Predictions of a model fitted to DFT for materials that may not exist (not first-principles results):

ML-DFT (r2SCAN) predicts that amorphous GeAsS (atomic ratio Ge:As:S = 31:35:34) (remark: a learned potential made the glass) has a static dielectric constant of 13.7.
ML-r²SCAN+U gives NiV₂MoO₉ (C2/m) a formation energy of -2.02 eV per atom.
ML-r²SCAN with HSE06 band edges predicts that Ni4B3 on Ge(111) (remark: this method failed a lab check) has an electron barrier of 0.60 eV.
ML-r²SCAN+rVV10 predicts that Th(111) [Fm3̄m]/Ge₂Bi₂Te₅(0001) [P3̄m1] (remark: this method failed a lab check) has a work of separation of 1.61 J/m².
ML-r²SCAN+rVV10 with HSE06 band edges predicts that F-43m SiGe(110) on R-3 YI3(0001) has a valence offset (film less substrate) of 1.88 eV.
ML-DFT (r2SCAN) predicts that Ca₅Sb₂As₂ (Cmce) has a mean lattice thermal conductivity with one isotope of each element at 300 K by the Boltzmann equation in r2SCAN of 1.51 W/(m K).
ML-r²SCAN with HSE06 band edges predicts that substitutional N on the O site (NO) in ordered In₀.₅Ga₁.₅O₃ (P1̄) (in the growth environment that most promotes this defect) (remark: further charges may be stable) has a formation energy with Fermi level in mid gap of 2.78 eV.
ML-hybrid DFT (HSE06) gives Rb₃Ge₆Sb₄TeAs₆ (Fdd2) an estimated band gap of 0.84 eV.
ML-HSE06 with spin–orbit coupling predicts that the In₀.₁₂₅Ga₀.₈₇₅As/Ge heterojunction on a (001) Si₀.₇₅Ge₀.₂₅ substrate (remark: this method failed a lab check) has a hole barrier from the first layer into the second of -0.51 eV.
ML-DFT (r2SCAN) predicts that the (112) surface plane of Rb₃VS₄ (Pnma) has an ionization potential of 4.36 eV.
ML-r²SCAN with HSE06 band edges gives an AuCu₃/Ge(110) stack (remark: this method failed a lab check) an electron barrier of 0.59 eV.
ML-r²SCAN with HSE06's shift predicts that amorphous Cu90Pb10 oxide (remark: a learned potential made the glass; this method failed a lab check) has an estimated Tauc gap of 3.11 eV.
ML-r²SCAN+rVV10 gives MoS₂IO₃ (I4̄2m) a mean electron effective mass of 1.53 electron masses.
ML-r²SCAN+U gives GaNi2AgPtO6 (P422) a bulk modulus of 179 GPa.
ML-r²SCAN+rVV10 with HSE06 band edges predicts that P-62m TaN(10-10) on Fm-3m MgS(100) (remark: this method failed a lab check) has an electron barrier of 1.15 eV.
ML-hybrid DFT (HSE06) predicts that dipotassium dimolybdate (K₂Mo₂O₇) (C2/m) has a static dielectric constant of 6.40.
ML-r²SCAN+rVV10 predicts that NpPbBr6 (R-3) has a hole mass of 1.80 m_e.
ML-DFT (r2SCAN) predicts that Cd4In3AgAs4S12 (R3) has a static dielectric constant of 11.9.
ML-DFT (r2SCAN) gives Bi₁₅Sc₁₆OsO₄₈ (P1) a mean linear thermal expansion at 300 K of 7.4 ppm/K.
ML-r²SCAN+U predicts that Nd₃Fe₃Co₂O₁₂ (Ia3̄d) has a shear modulus of 76 GPa.
ML-hybrid DFT (HSE06) gives interstitial O in Al3ScO6 (Cmc21) (remark: further charges may be stable) a transition level above valence band (+1/0) of 1.08 eV.
ML-DFT (r2SCAN) predicts that NaMg₂AlF₈ (P4̄2₁m) has a bulk modulus of 86 GPa.
ML-RPBE predicts that the (112) surface plane of CoNi₃Pt₁₂ (P4/mmm) has an adsorption energy of Cl by RPBE of -0.58 eV.
ML-r²SCAN+rVV10 gives InGaO₃(101̄2) [P6₃/mmc]/ZrSe₂(0001) [P3̄m1], lattice match 2 (remark: this method failed a lab check) a work of separation of 0.35 J/m².
ML-r²SCAN+rVV10 gives Sr₃La₆Ni₂As₄ (Pna2₁) a bulk modulus of 49.2 GPa.
ML-r²SCAN+rVV10 with HSE06 band edges predicts that monolayer α-In2Se3 (tetrahedral In down) on TiN(110) (remark: this method failed a lab check) has an electron barrier of 0.26 eV.
ML-hybrid DFT (HSE06) gives TmSc3O6 (R3) an electronic permittivity of 3.93.
ML-DFT (r2SCAN) predicts that KGdP4O12 (P21/c) (at 300 K) has an isotopically pure lattice thermal conductivity of 1.25 W/(m K).
ML-DFT (r2SCAN) gives MgAlPSe (R3m) an electronic permittivity of 5.66.
ML-DFT (r2SCAN) gives Na₄Sr₂Ce₂Bi₂O₁₁ (P2/m) a mean electron effective mass of 26.8 electron masses.
ML-r²SCAN+rVV10 predicts that Ag₃Sn(100) [Pmmn]/Si₃Ge(112) [P4̄m2] [diamond structure (110)] (remark: this method failed a lab check) has a work of separation of 1.69 J/m².
ML-r²SCAN+rVV10 predicts that the (112̄1) surface plane of TiMo₂Mn₃ (P3̄m1) has a work function of 3.95 eV.